Learned estimates of DFT results for possibly hypothetical materials:

When SrGaB₃O₇ [Cmme] is calculated with ML-DFT-r2SCAN, the vibrational free energy (100 K) is 106 meV/atom. We ran ML-DFT-r2SCAN on Ba2NiN2 [I4/mmm] and found that its vibrational free energy (100 K) is 36 meV/atom. We ran ML-r²SCAN+rVV10 on BaSr₂Ge₃S₉ [C2] and found that its vibrational free energy (100 K) is 32 meV/atom. When B₈SbAs₅P₂ [Pm] is calculated with ML-DFT-r2SCAN, the vibrational free energy (100 K) is 84 meV/atom. When GdLiO3 [P-43m] is calculated with ML-DFT-r2SCAN, the vibrational free energy (100 K) is 61 meV/atom. When Cu₃SiO₅ [C2/m] is calculated with ML-DFT-r2SCAN, the vibrational free energy (100 K) is 72 meV/atom. We ran ML-r²SCAN+U on As₂YFeO₆ [Fm3̄m] and found that its vibrational free energy (100 K) is 59 meV/atom. We ran ML-DFT-r2SCAN on Sr₂Zr₁₇ [P6₃/mmc] and found that its vibrational free energy (100 K) is 19 meV/atom. We ran ML-DFT-r2SCAN on lanthanum dysprosium oxide [Pnma] and found that its vibrational free energy (100 K) is 47 meV/atom. We ran ML-DFT-r2SCAN on Sc4Se5Te [Pm] and found that its vibrational free energy (100 K) is 24 meV/atom. We ran ML-DFT-r2SCAN on CaMnPF [P4/nmm] and found that its vibrational free energy (100 K) is 40 meV/atom. We ran ML-DFT-r2SCAN on Sr₂PtTiO₆ [I4/m] and found that its vibrational free energy (100 K) is 59 meV/atom. We ran ML-DFT-r2SCAN on PtMn [P213] and found that its vibrational free energy (100 K) is 23 meV/atom. When GaCrSe₃ [Pnma] is calculated with ML-DFT-r2SCAN, the vibrational free energy (100 K) is 27 meV/atom. We ran ML-DFT-r2SCAN on SmB3O6 [C2/c] and found that its vibrational free energy (100 K) is 113 meV/atom. We ran ML-DFT-r2SCAN on BaAsSe [P2₁3] and found that its vibrational free energy (100 K) is 12 meV/atom. We ran ML-DFT-r2SCAN on Mg₅Mo₂O₁₂ [C2/m] and found that its vibrational free energy (100 K) is 72 meV/atom. We ran ML-DFT-r2SCAN on SrH(OH) [P2₁/m] and found that its vibrational free energy (100 K) is 150 meV/atom. When Sr₂AgTaO₆ [Fm3̄m] is calculated with ML-DFT-r2SCAN, the vibrational free energy (100 K) is 50 meV/atom. We ran ML-r²SCAN+rVV10 on CuIn3U2Te2 [P21/c] and found that its vibrational free energy (100 K) is 9 meV/atom. We ran ML-DFT-r2SCAN on Rb₂YGa₁₂Pt [Cmmm] and found that its vibrational free energy (100 K) is 17 meV/atom. When FeSn₂Rh [P6/mmm] is calculated with ML-DFT-r2SCAN, the vibrational free energy (100 K) is 21 meV/atom. When Mg₂U₅Mn₁₀Cd₃O₃₀ [P2₁/c] is calculated with ML-r²SCAN+U, the vibrational free energy (100 K) is 54 meV/atom. When Mn2Ga4Te5As2S6 [P1] is calculated with ML-r²SCAN+rVV10, the vibrational free energy (100 K) is 26 meV/atom.